Task: estimate the ML-r²SCAN with HSE06's shift result for amorphous Zn48Zr44Hf8 oxide (remark: a learned potential made the glass; this method failed a lab check).
Answer: predicted Tauc gap 4.63 eV

Q: What does ML-r²SCAN with HSE06's shift give for amorphous Si50Al50 oxide (remark: a learned potential made the glass; this method failed a lab check)?
A: The predicted Tauc gap is 6.28 eV.